Estimates, from a fitted model

For each compound: ML-estimated hardness H [GPa]; ML-estimated volume per atom [Å³]
ZrTaTiNbPtC$_5$ = 16 11.5
AgGa$_3$As$_2$Se$_2$ (space group P-4m2, tetragonal) = 3.3 23
Al3B4 = 10 9.7
Ti$_{0.21}$Zr$_{0.79}$B$_2$ (space group P6/mmm, hexagonal) = 23 9.9
Tb$_2$NiGe$_2$ = 5.6 19.8
NaOs$_3$ (space group I-4m2, tetragonal) = 6.6 15.4
CrNiCoGe = 5.2 11.8
ScRh$_3$B$_{0.64}$Si$_{0.36}$ = 10 13.8